Neural-network predictions for materials that may not exist (not first-principles results)

With ML-r2SCAN with hybrid band edges, we obtain for GaN with an a-B₀.₇Ge₀.₃O₁.₆₅ overlayer (remark: a learned potential made the glass; this method failed a lab check) an electron barrier height of 3.12 eV.
Calculations on Si with an a-Nb₀.₇Hf₀.₃O₂.₃₅ overlayer with ML-r2SCAN with hybrid band edges (remark: a learned potential made the glass; this method failed a lab check) yield an electron barrier height of 0.34 eV.
Calculations on GaN with an a-La₀.₆Zr₀.₄O₁.₇ overlayer with ML-r2SCAN with hybrid band edges (remark: a learned potential made the glass; this method failed a lab check) yield an electron barrier height of 1.72 eV.
Calculations on Ge with an a-Ca₀.₆Si₀.₄O₁.₄ overlayer with ML-r2SCAN with hybrid band edges (remark: a learned potential made the glass; this method failed a lab check) yield an electron barrier height of 3.19 eV.